Sc8AlInN6 in P4/nbm was studied in ML-PBEsol, where its bulk modulus equals 147 GPa.